Rough figures, taken from calculations and perturbed at random.

For Hg0.375Mg0.625S/Hg0.625Zn0.25Mg0.125S on GaAs(001), the valence-band offset (first layer minus the second layer) at the approximate HSE06 + SOC level of theory is about -0.62 eV.
The predicted lowest energy found at a separation of 3.53 Å relative to the nearest-neighbor pair (charge state -1) for S replacing O next to Mg replacing Ga in monoclinic gallium oxide, using approximate r²SCAN, is about -0.13 eV.
The entry for an In(101) coating on K-terminated KMgF3(001) (cubic perovskite type) (remark: this method failed a lab check: a work of adhesion's change between two substrates) records the approximate r2SCAN+rVV10 work of separation W_sep as about 0.68 J m⁻².
The unrelaxed W_sep for ML GaTe supported on PdTe2, according to approximate r2SCAN+rVV10, is 0.58 J m⁻².
With the approximate HSE06 functional, the impurity energy in bulk Si0.75Ge0.25 relative to bulk silicon for the Si0.75Ge0.25/Si(001) heterojunction with S on an interfacial Ge or Si site (1.69×10¹⁴ atoms/cm²) (remark: the alloy is an ordered stand-in) works out to about -0.11 eV.
Within approximate HSE06, the association energy (energy released on pairing) for neutral defects for Si replacing B next to Be replacing B in h-boron nitride comes to about 3.98 eV.
The approximate r²SCAN prediction for the metastable transition level ε(+4/+3) measured from the VBM of N replacing O in ZrSiO4 (zirconium silicate) (I4_1/amd) (remark: the host may rearrange around N_O(+4)) is 0.4 eV.
Our approximate r2SCAN (VASP, relaxed) estimate of the electron SBH shift for Sb substituting for Si in plane 4 (site 1, 4 Si neighbors) at the a-Pt0.50Si0.50/Si interface, sample 1 is about -1.14 eV.
When a crystalline Pd3Pt/a-Al2O3 gate stack, with 7 interfacial O atoms per nm² (remark: a learned potential made the glass) is treated with approximate r²SCAN, the rigid work of separation is about 1.57 J m⁻².
Approximate HSE06 + SOC puts the valence-band offset (first layer minus the second layer) for In0.125Ga0.875As0.875P0.125/AlAs0.875P0.125 on AlAs0.75P0.25(001) at about 0.5 eV.
Going by approximate HSE06, the metastable transition level ε(+3/+2) measured down from the CBM for N on O's site next to Ti on Hf's site in HfO2 (Pca21) should be about 4.6 eV.
The E(solute at interface) − E(solute in bulk In0.25Ga0.75N) that approximate r²SCAN assigns to the In0.25Ga0.75N/GaN(0001) heterostructure with an interfacial N atom replaced by Sb (0.71×10¹⁴ atoms/cm²) is -0.04 eV.
We report the approximate HSE06 + SOC valence-band offset (first layer minus the second layer) for a Ge0.46875Si0.53125/Ge0.75Si0.25 heterostructure, strained to Ge (110) as about -0.13 eV.
